Rough figures, taken from calculations and perturbed at random

approximate HSE06 run on β-Si3N4, C on the Si site next to C at a Si site finished: transition level above valence band (0/-2) = 3.26 eV
approximate HSE06 run on baddeleyite (ZrO2), Ca on Zr's site next to Y on Zr's site (remark: the host may rearrange around Ca_Zr–Y_Zr(0); the host may rearrange around Ca_Zr–Y_Zr(-1)) finished: ε(0/-1) above the valence band maximum = 0.97 eV